Rough figures, taken from calculations and perturbed at random

## monoclinic gallium(III) oxide, missing gallium atom paired with gallium-site zirconium
approximate DFT-HSE06 results
remark: Zr_Ga–v_Ga can rearrange into a lower defect; v_Ga can rearrange into a lower defect
binding energy (energy released on pairing) for Zr_Ga (q = +1) + V_Ga (q = -3) -> (Zr_Ga-V_Ga) (q = -2): 1.35 eV

## monoclinic hafnia (P2_1/c, monoclinic), hafnium-site silicon paired with oxygen-site nitrogen
approximate DFT-HSE06 results
remark: N_O–Si_Hf(+4) has rearranged away from the named sites
(4+/3+) level's depth below the conduction band minimum: 4.17 eV

## magnesia (Fm-3m, cubic), vacancy-mediated zinc diffusion on the magnesium sublattice, rock-salt, doubly negative
approximate DFT-r2SCAN results
remark: 1 of the search's elastic bands or relaxations gave no result, which could hide a lower path
migration barrier for 3D percolation: 1.83 eV

## zirconium dioxide (P2_1/c, monoclinic), diffusion of interstitial titanium, monoclinic, doubly positive
approximate DFT-HSE06 results
remark: If the spin changes on the way, to 2 unpaired electrons, the barrier in HSE06 could be as low as 2.35 eV
migration energy (Em) parallel to [1 0 1]: 2.98 eV

## rutile stannic oxide (P4_2/mnm, tetragonal), missing oxygen atom paired with tin-site zinc
approximate DFT-HSE06 results
(2+/+) level relative to the valence band maximum: 0.32 eV

## hexagonal gallium(III) nitride, missing nitrogen atom paired with nitrogen-site phosphorus
approximate DFT-HSE06 results
binding energy (energy released on pairing) for P_N (q = 0) + V_N (q = 0) -> (P_N-V_N) (q = 0): 0.85 eV

## tungsten disulphide (P6_3/mmc, hexagonal), diffusion of interstitial bromine, bulk 2H, singly positive
approximate DFT-HSE06 results
migration barrier in the (0 0 1) plane: 0.6 eV

## diamond-cubic Ge (Fd-3m), C on Ge's site next to P on Ge's site
approximate DFT-HSE06 results
(+/0) level's depth below the conduction band minimum: 0.35 eV

## c-boron nitride, interstitial hydrogen atom paired with boron-site carbon
approximate DFT-HSE06 results
binding energy (energy released on pairing) for neutral defects: 4.19 eV

## lanthana (P-3m1, trigonal), vacancy-mediated magnesium diffusion on the lanthanum sublattice, hexagonal, net charge -4
approximate DFT-r2SCAN results
remark: The guest and the vacancy have formal charges of one sign, so they may repel, and be kept together only by the definition
migration barrier in the (0 0 1) plane: 1.54 eV

## zinc telluride (F-43m, cubic), diffusion of interstitial aluminum, zinc-blende, singly positive
approximate DFT-r2SCAN results
migration barrier for 3D percolation: 1.41 eV

## rhombohedral LAO, missing oxygen atom paired with a missing aluminum atom
approximate DFT-HSE06 results
(−/2−) level relative to the valence band maximum: 4.39 eV

## rutile GeO2 (P42/mnm), Si on Ge's site next to a vacancy of O
approximate DFT-HSE06 results
binding energy (energy released on pairing) for Si_Ge (q = 0) + V_O (q = 0) -> (Si_Ge-V_O) (q = 0): 0.13 eV

## ZnSe (F-43m), Au migration by the interstitial mechanism, zinc-blende, charge +1
approximate DFT-HSE06 results
migration barrier for 3D percolation: 0.39 eV

## wurtzite aluminum nitride, nitrogen-site sulfur paired with aluminum-site magnesium
approximate DFT-HSE06 results
(+/0) level relative to the valence band maximum: 0.1 eV

## 4H-silicon carbide, silicon-site scandium
approximate DFT-HSE06 results
(0/−) level relative to the valence band maximum: 0.85 eV

## zirconium orthosilicate (I4_1/amd, tetragonal), diffusion of interstitial boron, zircon-type, singly negative
approximate DFT-r2SCAN results
migration barrier for 3D percolation: 0.91 eV

## cadmium telluride (F-43m, cubic), diffusion of interstitial zinc, zinc-blende, doubly positive
approximate DFT-r2SCAN results
migration barrier for 3D percolation: 0.84 eV

## In2O3 (Ia-3), Be migration by the vacancy mechanism, bixbyite, on In's site, paired with a vacancy of In, charge -4
approximate DFT-HSE06 results
remark: The guest and the vacancy have formal charges of one sign, so they may repel, and be kept together only by the definition
migration barrier for 3D percolation: 1.93 eV

## ordered Hf0.5Zr0.5O2 (Pc, monoclinic), hafnium-site yttrium paired with hafnium-site yttrium, alloy in an ordered configuration
approximate DFT-HSE06 results
binding energy (energy released on pairing) for neutral defects: 0.22 eV

## diamond cubic silicon (Fd-3m, cubic), substitutional antimony atom paired with a substitutional gold atom
approximate DFT-HSE06 results
binding energy (energy released on pairing) for Au_Si (q = -1) + Sb_Si (q = +1) + e⁻ -> (Au_Si-Sb_Si) (q = -1): 1.09 eV

## beta-Si3N4 (P63/m), Hf on Si's site next to Hf on Si's site
approximate DFT-HSE06 results
(0/−) level relative to the valence band maximum: 4.46 eV

## alpha-quartz silicon dioxide (P3_221, trigonal), oxygen self-interstitial
approximate DFT-HSE06 results
(0/−) level relative to the valence band maximum: 4.22 eV

## TiO2 (I41/amd), La migration by the interstitial mechanism, anatase, charge +3
approximate DFT-r2SCAN results
migration barrier in the (0 0 1) plane: 1.41 eV